Task: estimate the ML-r²SCAN+rVV10 result for YAg (100) (Pm$\bar{3}$m) on top of Cu$_2$ZnSnS$_4$ (100) (I$\bar{4}$) (remark: this method failed a lab check).
Answer: work of separation 3.57 J/m²

Q: What does ML-r²SCAN+rVV10 give for an Ir (111)/rock salt-type HfC (001) stack (remark: this method failed a lab check)?
A: The work of separation is 3.53 J/m².

Q: What does ML-r²SCAN give for a (110)-oriented NaAu(SO$_4$)$_2$ surface (P2$_1$/c)?
A: The surface energy is 0.21 J/m².

Q: What does ML-r²SCAN+U+rVV10 give for RbNaMnBr$_4$ (P2$_1$/m)?
A: The hole mass is 2.16 m_e.

Q: What does ML-r²SCAN give for a neutral La vacancy in LaSc$_2$Au$_2$As$_4$ (C2/m) (μ_La at the La-rich limit)?
A: The formation energy is 5.90 eV.

Q: What does ML-r²SCAN give for BaNi$_5$As$_2$ (Immm)?
A: The plasma frequency is 2.99 eV.

Task: estimate the ML-r²SCAN+rVV10 result for CaAlSiBO$_6$ (C2).
Answer: electron effective mass 0.51 electron masses

Q: What does ML-r²SCAN+rVV10 give for Au2Cu2HfSe5 (C2/m)?
A: The bulk modulus is 45.5 GPa.